Approximate values from a learned model for known or invented materials (not first-principles results):

[ML-r2SCAN+rVV10] CsCl-type PrCd(100)/cubic CuI(111)B, coincidence cell 3 (remark: this method failed a lab check): work of interfacial separation = 2.01 J m⁻²
[ML-r2SCAN+rVV10] cubic LuNiSb(110)/orthorhombic CsPbBr3(010) (remark: this method failed a lab check): work of interfacial separation = 1.08 J m⁻²
[ML-r2SCAN+rVV10] hexagonal Ti3Se4(10-10)/monoclinic Ba3As14(010) (remark: this method failed a lab check): work of interfacial separation = 1.09 J m⁻²
[ML-r2SCAN+rVV10] Cmcm NiB(010) on P3121 AlAsO4(01-12), fit 3 (remark: this method failed a lab check): work of interfacial separation = 1.03 J m⁻²